Formula; Space group; Case; Theory; Remark; Result
Ta2TiN; Immm; (110) surface; ML-DFT (r2SCAN); -; ΔE_H* (r2SCAN) -1.2 eV
Ta₃S₄ bilayer; -; -; ML-r2SCAN+rVV10; this method failed a lab check; work of separation W_sep 0.40 J/m2
Rb3K5Cl8; R-3m; -; ML-r2SCAN+rVV10; -; electron band mass 0.4 m0
amorphous SiO2/HfO2 with an oxide layer of Ta, at 3.6×10¹⁴ cations/cm²; -; -; ML-DFT (r2SCAN); "a learned potential made the glass; this method failed a lab check; the HfO2 is largely crystalline"; threshold-voltage change (ΔV_TH) -0.22 V
cubic Li₂Te(111)/rhombohedral RbDyO₂(0001) heterojunction; -; -; ML-r2SCAN+rVV10 with HSE06 band edges; 4f levels left out; valence band offset E_v(Li₂Te) − E_v(RbDyO₂) -1.9 eV
CaPt₂GeAs; I4mm; -; ML-DFT (r2SCAN); -; bulk resistivity at room temperature 43 μΩ cm
WPd₆Al; P4/mmm; -; ML-DFT (r2SCAN); -; ω_p 3.0 eV
Cu(110)/1L ZrSe₂ junction; -; -; ML-r2SCAN+rVV10 with HSE06 band edges; this method failed a lab check; barrier height Φ_Bn 0.2 eV
(112) In₄AgTe₂S₃ surface; I-42d; -; ML-RPBE; -; RPBE adsorption energy of O 1.0 eV
Sc₃HfPt₈Mg₄; Pm-3m; -; ML-r2SCAN, quasi-harmonic to first order; -; mean linear thermal expansion coefficient at 300 K from r2SCAN 12 10⁻⁶/K
Nb; Im-3m; dilute Ta solute; ML-DFT (r2SCAN); -; ΔH_sol (elemental solute reference) 0.0 eV
Li₃Mg₂CdPd₃; Imm2; -; ML-r2SCAN+rVV10; -; bulk elastic modulus 69 GPa
BaCa₁₁Fe₈O₂₄; C2/m; -; ML-DFT (r2SCAN); -; bulk elastic modulus 130 GPa
rhombohedral NdAlO₃(01-12)/orthorhombic PdS₂(001) heterojunction; -; -; ML-r2SCAN+rVV10 with HSE06 band edges; 4f levels left out; valence band offset E_v(NdAlO₃) − E_v(PdS₂) -1.2 eV
ScAlAs₂; P-4m2; interchange of one Al atom and one Sc atom, charge: 0; ML-DFT (r2SCAN); -; total energy change on exchanging the positions of two nearby atoms -0.1 eV
Cs₂Dy₂MnCdI₁₂; P312; -; ML-r2SCAN+rVV10; -; effective mass of holes 6 m0